# Predictions of a model fitted to DFT

Compound	Symmetry	Case	Method	Energy required to interchange two atoms on nearby lattice sites [eV]
Li3Ti4SbO12	R3	Sb and Ti on each other's sites, charge: 0	ML-r2SCAN	0.12